Surrogate-model predictions for real and hypothetical materials (not calculations)

FePd$_{11}$Sc$_4$ [I4/mmm] by ML-r²SCAN → incompressibility 154 GPa
ZnRuSiO5 [Cc] by ML-HSE06 → predicted band gap 1.86 eV
Fm-3m Ar(111) on Pmn21 Te2SO7(010) by ML-r2SCAN+rVV10 with HSE06 band edges → barrier height for holes going from the film to the substrate -1.66 eV
junction between PbTiO$_3$ and BaZrO$_3$, pseudomorphic on KNbO$_3$(001) by an ML model of a dielectric-dependent hybrid + SOC (remark: this method failed a lab check) → barrier height for holes going from the first layer to the second layer 1.35 eV
Ni24Mo6Ru2PtRh2 [Pmmm] by ML-r²SCAN → predicted band gap 0.00 eV
LiMg$_3$ [Pm-3m], (111) surface plane by ML-BEEF-vdW, on RPBE's structures → BEEF-vdW hydrogen adsorption energy E$_{ads}$ -0.18 eV
AlGaN$_2$(100) (Pmc2$_1$) [wurtzite (11-20)] covered by Pd$_3$S(001) (Cmcm), coincidence cell 2 by ML-r2SCAN+rVV10 (remark: this method failed a lab check) → ideal work of separation 1.84 J/m2
amorphous 86Ta$_2$O$_5$·14B$_2$O$_3$ by ML-r²SCAN (remark: a learned potential made the glass) → ε(0) 16.9
Po2BrCl [C2/m] by ML-HSE06 → predicted band gap 1.14 eV
a-Si$_{0.8}$Mg$_{0.08}$P$_{0.07}$B$_{0.05}$O$_{1.219}$N$_{0.474}$ by ML-r2SCAN with HSE06's shift (remark: a learned potential made the glass; this method failed a lab check) → predicted Tauc band gap 5.60 eV
Al$_4$CoSr [Cmcm] by ML-r²SCAN → ħω_p 4.20 eV
Cu$_3$Ni$_7$ [C2/m] by ML-r²SCAN → elastic shear modulus 86 GPa
La$_2$Sn [Pnma] by ML-r²SCAN → predicted band gap 0.00 eV
AlLa$_4$S$_2$ [Cmcm] by ML-r²SCAN → E$_{form}$ -1.47 eV atom⁻¹
YZn4Te3HS3 [P-4] by ML-r²SCAN → κ$_L$ (avg., isotopically pure, 300 K, r2SCAN-BTE) 2.66 W m⁻¹ K⁻¹
B$_3$GeIn$_4$ [P-43m], (221) surface plane by ML-r²SCAN → specific surface energy 0.61 J/m2